Estimated by a model fitted to DFT

With surrogate r2SCAN+rVV10, we obtain for NbRu(110) (P4/mmm)/MoP(10-11) (P-6m2) an interfacial work of separation of 4.7 J/m².